Estimates for ideal, clean interfaces

crystal, method, remark, ideal work of separation [J/m²]
R-3m RbLuS2(0001) on Pnma PbBr2(001), ML-estimated r2SCAN+rVV10, -, 0.21
cubic CdTe (110)/rhombohedral CuInO2 (01-12), ML-estimated r2SCAN+rVV10, -, 0.48
cubic LaH2 (111)/cubic BaSnO3 (100), ML-estimated r2SCAN+rVV10, this method failed a lab check: work of separation, 2.69
Pm-3m YPt3(100) on Pm-3m SrZrO3(110), ML-estimated r2SCAN+rVV10, this method failed a lab check: work of separation, 1.52
tetragonal Hf2Si (001)/trigonal AgScSe2 (10-10), ML-estimated r2SCAN+rVV10, this method failed a lab check: work of separation, 2.66
Be(0001) on Y-ended YB2(11−21) (aluminium diboride structure), ML-estimated r2SCAN+rVV10, "this method has passed no lab check, and failed one on pairs that react", 1.71
tetragonal CoPt (100)/orthorhombic Pd3Te2 (010), ML-estimated r2SCAN+rVV10, -, 3.19
cubic SrF2 (110)/InSe (0001) [P-6m2], ML-estimated r2SCAN+rVV10, -, 0.23
orthorhombic Ca2Al2O5 (010)/orthorhombic OsP2 (010), ML-estimated r2SCAN+rVV10, -, 1.41
trigonal Ti6O (0001)/cubic KHgF3 (110), ML-estimated r2SCAN+rVV10, this method failed a lab check: work of separation, 4.82
cubic RuS2 (100)/cubic YN (100), ML-estimated r2SCAN+rVV10, -, 0.89
rhombohedral Ba3Nb2O8 (01-12)/cubic LiH (100), ML-estimated r2SCAN+rVV10, -, 0.41
monoclinic Pd7Se2 (10-1)/orthorhombic CoAsS (010), ML-estimated r2SCAN+rVV10, this method failed a lab check: work of separation, 1.9
cubic PrCd (100)/tetragonal Ni3P (100), ML-estimated r2SCAN+rVV10, -, 3.42
cubic GaAs (100)/cubic TlCl (100), ML-estimated r2SCAN+rVV10, -, 0.35
cubic TbAs (100)/cubic Ni3Ge (100), ML-estimated r2SCAN+rVV10, -, 2.93
P-6m2 MoC(10-10) on Pm-3m SrTl(110), ML-estimated r2SCAN+rVV10, -, 2.47
tetragonal TaAs (103)/monoclinic InTaO4 (110), ML-estimated r2SCAN+rVV10, this method failed a lab check: work of separation, 1.24
orthorhombic NiSb2 (110)/tetragonal Nb4O5 (100), ML-estimated r2SCAN+rVV10, -, 2.65
trigonal Ni2In3 (01-11)/tetragonal Ni3P (110), ML-estimated r2SCAN+rVV10, -, 2.66
hexagonal MgB2 (10-11)/cubic LuNiSb (110), ML-estimated r2SCAN+rVV10, this method failed a lab check: work of separation, 1.94
cubic Cs (111)/cubic LiGa (111), ML-estimated r2SCAN+rVV10, -, 0.36
cubic KMgF3 (100)/tetragonal ZnSnAs2 (110), ML-estimated r2SCAN+rVV10, -, 0.36
monoclinic Cu6Sn5 (001)/hexagonal Re (0001), ML-estimated r2SCAN+rVV10, -, 3.18
trigonal AlPO4 (0001)/trigonal BaMg2Sb2 (0001), ML-estimated r2SCAN+rVV10, -, 1.74
hexagonal Mo2GaC (0001)/rhombohedral B6O (01-12), ML-estimated r2SCAN+rVV10, this method failed a lab check: work of separation, 4.09
tetragonal MoO2 (100)/hexagonal Hf2S (10-12), ML-estimated r2SCAN+rVV10, -, 3.11
cubic HoMg (110)/tetragonal Gd2BiO2 (103), ML-estimated r2SCAN+rVV10, -, 1.88
cubic LuRh2 (110)/cubic ZnS (110), ML-estimated r2SCAN+rVV10, this method failed a lab check: work of separation, 1.83
Fm-3m ZrO2(111) on F-43m SiC(111)B, ML-estimated r2SCAN+rVV10, -, 2.19
Y (0001)/HfN (110), ML-estimated r2SCAN+rVV10, "this method has passed no lab check, and failed one on pairs that react", 3.56
TiO2 (110) [P4_2/mnm]/cubic SrZrO3 (110), ML-estimated r2SCAN+rVV10, -, 1.1